A fitted model's guesses for materials that may not exist

Ba11Pu6Sc3Pa8O47 (I-43m) was studied in ML-r2SCAN, where its E(lowest non-FM order) − E(FM) equals 0 meV per magnetic atom.

Rh2MoAg (P4/mmm) was studied in ML-r2SCAN, where its single-crystal elastic constant C44 equals 95.0 GPa.

TiSnSb (P4/nmm) was studied in ML-r2SCAN, where its minimum principal-axis bare plasma energy ħω_p,min equals 2.24 eV.

the WTe2(001) [Pmn21]/GeO2(10-11) [P3121] interface was studied in ML-r2SCAN+rVV10 with HSE06 band edges (remark: this method failed a lab check), where its hole barrier height equals 4.13 eV.

P-3m1 MgCl2(0001) on Pnma TiSi(001) was studied in ML-r2SCAN+rVV10, where its minimum distance across the interface d_min equals 3.10 Å.

Within ML-r2SCAN, V6Si2O11 (P-3m1) is found to have a magnetic moment per atom of 0.000 μB/atom.

Zn2FeGaTi2(PO4)6 (R3) was studied in ML-r2SCAN+U, where its E(lowest non-FM order) − E(FM) equals -1 meV per magnetic atom.

Within ML-r2SCAN+U, B2O3 (Ia-3) (at 300 K) is found to have a lattice thermal conductivity κL for 100 nm grains of 2.75 W/(m·K).

Na2Si4O9 (P63/m) was studied in ML-r2SCAN, where its total IR intensity equals 11116 km/mol.

La2TiMoO8 (I-4) was studied in ML-r2SCAN, where its energy separation to the next conduction band equals 0.08 eV.

Within ML-r2SCAN, LiNd4Y3GeS13 (P63) is found to have a highest piezoelectric d constant for shear deformation of 43 pC/N.

YbAu11 (I41/amd) was studied in ML-r2SCAN, where its reflectance at 550 nm equals 63.3 %.

RaSrCaMgF8 (P-1) was studied in ML-r2SCAN, where its hole effective mass along [001] equals 11.1 mₑ.

La2Sc2Cu3Ag (Cmcm) was studied in ML-r2SCAN, where its luminous transmittance T_lum for a 10 nm thin film equals 35.6 %.

A P-for-O substitution (P_O) in TiGeO4 (Cmmm) (optimal growth conditions for forming the defect) was studied in ML-r2SCAN with HSE06 band edges (remark: further charges may be stable), where its energy of formation for net charge 0 with the electron chemical potential at the VBM equals 4.72 eV.

Within ML-r2SCAN+rVV10, B21Te (P-1) is found to have a modulus of elasticity of 366 GPa.

Within ML-r2SCAN, MgNiIn5 (P4/mmm) is found to have a reflectance at 650 nm of 77.5 %.

Within ML-r2SCAN+rVV10, AsI3 (arsenic triiodide) (R-3) (temp. 300 K) is found to have a c-axis phonon thermal conductivity kph of 0.37 W/(m·K).

Within ML-r2SCAN+U, Ba4CoNbO8 (Cmmm) (temp. 300 K) is found to have a frequency ω at which the normalized cumulative κL reaches 50% of 49.7 1/cm.

Within ML-r2SCAN+U, CdNi3O4 (Ama2) is found to have a hole effective mass along [001] of 2.60 mₑ.

Mg4Ni2Sn3Pd6 (P42/mnm) was studied in ML-r2SCAN, where its bare conduction-electron plasma energy Ep equals 4.86 eV.

Within ML-r2SCAN, NdAg(CO3)2 (P-1) is found to have a formation energy per atom including spin-orbit coupling of -1.94 eV per atom.

YZn2Pt2Au (C2/m) was studied in ML-r2SCAN, where its C_abs/V of a small sphere in water (700–1350 nm) equals 4.45 μm²/μm³.

Within ML-r2SCAN, Ca2SnGe2 (P4/mbm) is found to have an interband contribution to ε2 at 5 eV of 6.44.